To the reader: each result here is what a machine-learned model estimates the named functional would give, not a calculation or measurement. Some random noise has been added.

For the nearest-neighbour configuration of a single Fe interstitial and one Nb atom in an interstitial position in bulk hexagonal BN, the neutral-state binding energy at the ML-predicted HSE06 level of theory is 1.94 eV.
In the case of a complex of an interstitial Cu atom and the Au-on-Sc substitution at nearest-neighbour separation in bixbyite Sc2O3, the defect binding energy (pair and separate parts all uncharged, positive means bound) from ML-predicted HSE06 is 4.9 eV.
For Mn at an interstitial site directly beside a single Li interstitial in Sc2O3 (Ia-3) (remark: all defects neutral), ML-predicted HSE06 gives the binding energy as 0.7 eV.
For the nearest-neighbour pair of an extra Cr atom between lattice sites and an interstitial Ti atom in zinc-blende ZnSe, we find the ML-predicted HSE06 neutral-state binding energy to be 2.2 eV.
As for a single H atom replacing S as a nearest neighbour of substitutional Bi on the Mo site in monolayer MoS2, the binding energy (cost of moving the two defects far apart, all species neutral) with ML-predicted HSE06 comes out at about 1.4 eV.
The ML-predicted HSE06 prediction for the association energy (energy released on pairing, with all species neutral) of a single S atom replacing O next to one N atom in an interstitial position in La2O3 (P-3m1) is 0.5 eV.
The value we adopt for the ML-predicted HSE06 pair binding energy (neutral charge states, negative if unbound) of a pair of adjacent defects in anatase TiO2 comprising substitutional W on the Ti site and a single O vacancy is 0.7 eV.
This section concerns a defect pair in zinc-blende AlAs with the Au interstitial next to S at a site normally held by As, whose association energy (energy released on pairing, with all species neutral) in ML-predicted HSE06 is 0.7 eV.
Within the ML-predicted HSE06 approximation, the binding energy (cost of moving the two defects far apart, all species neutral) for a single O interstitial and Si occupying one O site on neighbouring sites in bixbyite Y2O3 takes the value about 3.41 eV.
System: AlAs containing an extra Nb atom between lattice sites and the B-on-Al substitution as nearest neighbours; functional: ML-predicted HSE06; neutral-pair binding energy: 1.4 eV.
Question: For the O vacancy and the Au_i defect on neighbouring sites in polar orthorhombic HfO2, what is the association energy (energy released on pairing, with all species neutral) in ML-predicted HSE06? Answer: about 6.48 eV.
For a pair of adjacent defects in monolayer MoTe2 comprising an added C atom on top of the layer and one Se atom in place of a host Mo atom, the pair dissociation energy (energy needed to split the neutral pair into isolated neutral defects) expected from ML-predicted HSE06 is 0.16 eV.
